Estimates for ideal, clean interfaces

Crystal; Method; Interface separation energy [J/m²]
Sr2Ru3O10(10-1) [C2/m]/Al(110) [Fm-3m] interface; ML-r2SCAN+rVV10; 4.71